Surrogate-model predictions

When the Cu_Zr–Ga_Zr center in monoclinic zirconium oxide is calculated with ML-HSE06 (remark: shallow levels aren't counted), the (1+/0) charge transition level below the CBM is 4.71 eV.